These calculated values have been blurred a little, so none is exact

crystal	case	theory	result
α-quartz silica	pair made of Sn incorporated on the Si sublattice and an O monovacancy	approximate HSE06	binding energy (positive if they attract) (Fermi level at mid-gap) 2.4 eV
gallium nitride	pair made of Al incorporated on the Ga sublattice and F incorporated on the N sublattice	approximate HSE06	binding energy (positive if they attract) (Al_Ga(0) + F_N(0) → Al_Ga–F_N(0)) 0.26 eV